# ML estimates

## C12H8AuFN2O4 (P-1)
ML-r2SCAN + spin-orbit coupling results
spin splitting ΔE_VB: 0.00 meV

## AgMgScF6 (P-31c)
ML-DFT-r2SCAN results
in-plane (ab) electron effective mass: 0.66 mₑ